Estimated by a model fitted to DFT

## 4H-SiC, S(C)-Cl(C) pair
ML-estimated HSE06 results
pairing energy (isolated defects minus complex) for (Cl(C)-S(C))[+1] formed from Cl(C)[0] + S(C)[+1]: 0.85 eV

## alpha-Al2O3 in R-3c, Sn(Al)-Na(Al) pair
ML-predicted HSE06 results
remark: shallow levels aren't counted
(0/-1) acceptor level above the valence band: 1.13 eV

## ceria (CeO2) in Fm-3m, Nb on Ce's site next to Y on Ce's site
ML-HSE06 results
pairing energy (isolated defects minus complex) for neutral pair from neutral constituents: 2.8 eV

## α-quartz SiO2 in P3_221, Li(i)-Be(Si) pair
surrogate HSE06 results
pairing energy (isolated defects minus complex) for (Be(Si)-Li(i))[0] formed from Be(Si)[-1] + Li(i)[+1]: 1.85 eV

## wurtzite GaN in P63mc, Mg on Ga's site next to Ta on Ga's site
ML-estimated HSE06 results
pairing energy (isolated defects minus complex) for neutral pair from neutral constituents: 3.47 eV

## wurtzite ZnO in P6_3mc, Ta(Zn)-Mn(Zn) pair
ML-estimated HSE06 results
remark: shallow levels aren't counted
(+3/+2) triple donor level above the valence band: 1.63 eV

## zinc-blende CdTe, N(i)-V(Cd) pair
ML-HSE06 results
remark: shallow levels aren't counted
(0/-1) acceptor level above the valence band: 0.8 eV

## diamond-cubic Ge in Fd-3m, Te on Ge's site next to interstitial Mn
estimated HSE06 results
pairing energy (isolated defects minus complex) for (Te(Ge)-Mn(i))[+1] formed from Te(Ge)[+2] + Mn(i)[0] + e⁻: 0.48 eV

## bixbyite In2O3 in Ia-3, Li(In)-Al(In) pair
ML-predicted HSE06 results
remark: shallow levels aren't counted
(-1/-2) double acceptor level above the valence band: 1.48 eV

## HfZrO4 in Pc, Y on Zr's site next to a vacancy of Zr, an ordered alloy
ML-HSE06 results
remark: shallow levels aren't counted
(-1/-2) double acceptor level above the valence band: 1.81 eV

## monoclinic HfO2 in P2_1/c, Co(i)-Zr(Hf) pair
ML-HSE06 results
remark: shallow levels aren't counted
(+1/0) donor level above the valence band: 4.05 eV

## diamond cubic Si in Fd-3m, Pd(Si)-Au(Si) pair
ML-estimated HSE06 results
pairing energy (isolated defects minus complex) for (Au(Si)-Pd(Si))[-1] formed from Au(Si)[-1] + Pd(Si)[0]: 1.59 eV

## hexagonal BN, Cl(i)-Mg(B) pair
ML-predicted HSE06 results
pairing energy (isolated defects minus complex) for neutral pair from neutral constituents: 4.16 eV

## hexagonal GeO2, Ni(i)-S(O) pair
ML-predicted HSE06 results
pairing energy (isolated defects minus complex) for neutral pair from neutral constituents: 0.3 eV

## wurtzite AlN in P63mc, As on N's site next to a vacancy of Al
estimated HSE06 results
pairing energy (isolated defects minus complex) for Fermi level at the valence band maximum: 6.4 eV

## cubic CaF2, Cr(i)-V(F) pair
ML-estimated HSE06 results
remark: shallow levels aren't counted
(0/-1) acceptor level above the valence band: 8.59 eV

## zinc-blende Si0.5Ge0.5, Pd(Ge)-Bi(Si) pair, ordered alloy
ML-predicted HSE06 results
remark: shallow levels aren't counted
(+1/0) donor level above the valence band: 0.3 eV

## β-Si3N4, Te(N)-Mg(Si) pair
ML-predicted HSE06 results
pairing energy (isolated defects minus complex) for (Mg(Si)-Te(N))[+1] formed from Mg(Si)[0] + Te(N)[+1]: 3.36 eV

## BeO in P63mc, Au migration by the interstitial mechanism, wurtzite, charge +1
surrogate r²SCAN results
migration barrier: 0.77 eV

## rutile TiO2, H(i)-Be(i) pair
ML-HSE06 results
remark: shallow levels aren't counted
(+3/+1) transition level above the valence band: 3.09 eV

## tetragonal rutile SnO2, Sr(Sn)-Ca(Sn) pair
ML-predicted HSE06 results
pairing energy (isolated defects minus complex) for Fermi level at the valence band maximum: 1.28 eV

## zinc-blende GaAs, Br on As's site next to N on As's site
ML-HSE06 results
pairing energy (isolated defects minus complex) for (Br(As)-N(As))[+2] formed from Br(As)[+2] + N(As)[0]: 0.11 eV

## cubic BAs in F-43m, F(As)-Be(B) pair
estimated HSE06 results
remark: shallow levels aren't counted
(+1/0) donor level above the valence band: 0.83 eV

## C in Fd-3m, N on C's site next to Se on C's site
ML-predicted HSE06 results
pairing energy (isolated defects minus complex) for neutral pair from neutral constituents: 2.29 eV